Surrogate-model predictions

Ni (111) on top of ZrC (110) by surrogate r²SCAN+rVV10 (remark: this method has passed no lab check, and failed one on pairs that react) => work of interfacial separation per unit area 4.45 J/m^2